Estimates, from a fitted model

# ML-estimated volume per atom [Å³/atom]; ML-estimated highest optical phonon frequency [THz]; ML-estimated Debye temperature [K]; ML-estimated modulus of elasticity [gigapascals]; ML-estimated thermal conductivity [W m⁻¹ K⁻¹]
Ni3Sb9P2: 22.1 9.0 248 100 16.4
Br7Co3H29N7O7Zn2: 11.49 90 282 29 1.21
SnH2C2Se2Cl2O2: 19.45 79 167 15 1.23
Nb3Bi0.92In0.08: 18.95 7.5 281 180 4.56
RbPWO6: 14.79 38 354 110 2.14
ZrNiGe: 15.57 8.6 444 220 6.7
LiBH8C4O4: 8.83 100 374 24 1.69
KHg4As3: 26.1 5.8 125 31 0.87
Rb2Mn3SnCl12: 27.4 9.8 176 21 0.81
triclinic MoN2O2F4 (space group P-1): 14.81 48 203 21 1.30
NaAsH3NO3: 11.09 73 344 38 1.21
O20H19IN5: 9.73 99 274 20 1.30
Sc2Pd12Si7: 14.78 12 303 160 8.6
GdY3S6: 22.8 10 306 90 1.59
SnTl2Au: 25.2 3.5 113 33 24.7
BPH9N2.7Li0.3: 9.96 99 315 17 2.30